crystal; symmetry; system; functional; remark; result
amorphous Sr43As35Y22 oxide; -; -; ML-r2SCAN meta-GGA; a learned potential made the glass; estimated E_g (with band tails) 3.73 eV
S45Nb25Se22In8 glass; -; -; ML-r²SCAN+rVV10; a learned potential made the glass; Young's modulus E 40.3 GPa
C12H9N3O2S; P-1; -; ML-r²SCAN+rVV10; -; electron effective mass 6.7 m_0
Cd4 Mg1 Se5; I-4; -; ML-HSE06 hybrid DFT; -; estimated electronic band gap 1.93 eV
amorphous Ge22Si19Sb9S33Te17; -; -; ML-r²SCAN+D3; a learned potential made the glass; formation energy -0.22 eV/atom
Fe1 O6 Pr1 Sr1 W1; P2_1/m; -; ML-r²SCAN+U; -; B_0 158 GPa
PbTi0.25Zr0.75O3/PbSnO3 heterostructure, pseudomorphic on LaScO3(001); -; -; an ML model of a dielectric-dependent hybrid with spin–orbit coupling; this method failed a lab check; valence-band offset (first layer minus the second layer) 0.35 eV
SiO2-K2O-Na2O glass (molar ratio 79.5:15.7:4.8); -; -; ML-r²SCAN with HSE06's shift; "a learned potential made the glass; this method failed a lab check"; estimated Tauc optical gap 5.96 eV
F4 K1 Li1 Mo1; Cc; V_K; ML-HSE06 hybrid DFT; further charges may be stable; transition level ε(0/-1) measured from the VBM 1.11 eV
Bi4SnS7; Cm; (010) surface, from the bulk band edges; ML-HSE06 hybrid DFT; -; E_vac − E_VBM 5.19 eV
K3 S6 Sc1 Y2; C2/m; -; ML-r2SCAN meta-GGA; -; heat of formation -2.14 eV/atom
amorphous Sn41Te59; -; -; ML-r²SCAN+rVV10; a learned potential made the glass; formation energy -0.09 eV/atom
Ba2 O7 Ra2; Pmma; -; ML-r2SCAN meta-GGA; -; electronic part of the relative permittivity (ε_el) 3.55
Se54As24Te17Si5 glass; -; -; ML-r²SCAN+D3; a learned potential made the glass; formation energy -0.04 eV/atom
Pt3 Te1(201) slab; Pmmn; -; an ML model of the study of adsorption in HSE06 (starting from r²SCAN's structures); -; O adsorption energy (HSE06) 1.90 eV
As1 Be1 P1 Si1; Cc; Al_Si; an ML model of the study of a defect (r²SCAN, against HSE06's band edges); further charges may be stable; ΔH_f of the defect at E_F = E_VBM + E_g/2 in its most favorable growth limit 0.19 eV